crystal; theory; remark; density [g/cm³]
a-Hf0.52Nb0.19Ge0.15Si0.14O2.095; ML-r²SCAN+rVV10; a learned potential made the glass; 6.49
a-Al0.49Ga0.42Sn0.09O1.545; ML-r²SCAN+rVV10; a learned potential made the glass; 4.47
amorphous Sn74Si19Co7 oxide; ML-r²SCAN+rVV10; a learned potential made the glass; 5.68
a-In0.63Y0.27Sn0.1O1.55; ML-r²SCAN+rVV10; a learned potential made the glass; 6.38